Machine-learning estimates, not calculations

We ran ML-HSE06 on the first-neighbour pair formed by one Cd atom in place of a host Be atom and a single As atom replacing O in wurtzite BeO and found that its binding energy of the complex formed via As_O(+2) + Cd_Be(+1) → As_O–Cd_Be(+3) is 0.94 eV.
When the nearest-neighbour configuration of the Al-on-Si substitution and a single As atom replacing O in zircon, ZrSiO4 is calculated with surrogate HSE06, the binding energy (positive if they attract) (between neutral defects) is 2.73 eV.
When Au(i) in charge state +1 in BN in F-43m (zinc-blende) is calculated with ML-r2SCAN, the activation energy for migration is 1.23 eV.
We ran ML-HSE06 on the nearest-neighbour configuration of C at an interstitial site and a vacancy on the Al sublattice in theta-Al2O3 in C2/m (remark: shallow levels aren't counted) and found that its transition level below conduction band (+3/+2) is 6.52 eV.
When Cu substituting for Hf immediately neighbouring Cd at a site normally held by Hf in m-HfO2 is calculated with surrogate HSE06, the fixed-charge binding energy for Cd_Hf(-2) + Cu_Hf(-3) → Cd_Hf–Cu_Hf(-5) is -0.91 eV.
When the Cd_Si-Sn_Si complex in hafnon (HfSiO4) is calculated with ML-HSE06, the pair binding energy (Cd_Si(0) + Sn_Si(0) → Cd_Si–Sn_Si(0)) is 0.2 eV.
When Na at a Ge site next to a missing Ge atom in argutite (GeO2) is calculated with surrogate HSE06, the charge-neutral pair binding energy is 2.55 eV.
When the Al_Si-V_Si complex in α-quartz SiO2 is calculated with surrogate HSE06, the Fermi-level-dependent binding energy at the valence band's top is 2.44 eV.